Estimated by a model fitted to DFT

| Formula | Space group | Case | Theory | Remark | Result |
|---|---|---|---|---|---|
| Al2O3 | - | vacancy-mediated Re_Al (V_Al partner) in the -4 charge state, corundum | ML-r2SCAN | - | migration barrier 2.7 eV |
| monoclinic ZrO2 | - | nearest-neighbour pair of Re on the Zr sublattice and substitutional Ti on the Zr site | estimated HSE06 | shallow levels aren't counted | thermodynamic charge transition level (+2/+1) from the valence band 2.83 eV |
| Si3N4 | P63/m | Te(i)^-2, β-phase | ML-predicted r2SCAN | - | migration barrier 0.25 eV |
| wurtzite GaN | - | Hf_Ga-Hf_Ga pair | estimated HSE06 | shallow levels aren't counted | thermodynamic +2/+1 level above the valence band 2.99 eV |
| zinc-blende SiC | - | Ge_Si-Sb_C complex | surrogate HSE06 | - | binding energy associated with Ge_Si(0) + Sb_C(+1) → Ge_Si–Sb_C(+1) -0.18 eV |
| wurtzite ZnO | P63mc | Be on Zn's site next to Mg on Zn's site | ML-estimated HSE06 | shallow levels aren't counted | transition level above valence band (+1/0) 0.13 eV |
| SnO | - | Cr on interstitial sites with charge +2, tetragonal | ML-r2SCAN | - | energy barrier for diffusion (excluding formation) 0.82 eV |
| rutile GeO2 | - | Mg on Ge's site next to Sc on Ge's site | surrogate HSE06 | - | pair binding energy (Mg_Ge(0) + Sc_Ge(0) → Mg_Ge–Sc_Ge(0)) 1.12 eV |
| hexagonal La2O3 | - | nearest-neighbour pair of the F_i defect and a single Li interstitial | ML-predicted HSE06 | shallow levels aren't counted | 0/-2 thermodynamic level (from VBM) 5.19 eV |
| diamond-cubic Ge | - | Mn at an interstitial site paired with Te at a site normally held by Ge at nearest-neighbour distance | ML-estimated HSE06 | - | pair binding energy (Te_Ge(+2) + Mn_i(0) → Te_Ge–Mn_i(+2)) 0.16 eV |
| monoclinic HfO2 | - | Sc_Hf-N_i pair | ML-estimated HSE06 | - | binding energy for Sc_Hf(-1) + N_i(+1) → Sc_Hf–N_i(0) 0.62 eV |
| bixbyite Y2O3 | - | S_O + V_O complex [+2] | ML-r2SCAN | - | migration barrier 1.87 eV |
| AlAs | F-43m | Sb migration by the vacancy mechanism, zinc-blende, on Al's site, paired with a vacancy of Al, charge -1 | surrogate HSE06 | - | migration enthalpy 2.1 eV |
| InGaZnO4 | P2/m | Ta_In substitutional defect and Li at a site normally held by Ga on neighbouring sites, an ordered alloy | surrogate HSE06 | - | binding energy of the neutral pair 5.52 eV |
| zinc-blende GaAs | - | nearest-neighbor pair of interstitial hydrogen and interstitial iron | surrogate HSE06 | - | binding energy evaluated at mid-gap 0.57 eV |
| ZnS | F-43m | migration of interstitial arsenic, zinc-blende, charge +3 | ML-estimated r2SCAN | - | diffusion barrier 1.16 eV |